Machine-learning estimates, not calculations

ML-r²SCAN predicts that molybdenum hopping between interstitial positions in GaP (gallium phosphide) (q=+2) has a migration barrier of 1.35 eV.
ML-predicted HSE06 predicts that Te on O's site next to W on Zr's site in monoclinic ZrO2 (P21/c) has a binding energy of the complex for (Te(O)-W(Zr))⁸⁺ from Te(O)⁶⁺ + W(Zr)²⁺ (positive if bound) of -1.7 eV.
estimated HSE06 gives Zn migration by the vacancy mechanism in TiO2 (I41/amd) (anatase, on Ti's site, paired with a vacancy of Ti, charge -4) a migration barrier of 2.28 eV.
ML-estimated HSE06 predicts that an arsenic-for-oxygen substitution adjacent to a niobium-for-hafnium substitution in orthorhombic HfO2 (hafnium oxide) (Pca2_1, orthorhombic) (remark: shallow levels aren't counted) has a charge-state transition level (2+/4+) referenced to the VBM of 1.92 eV.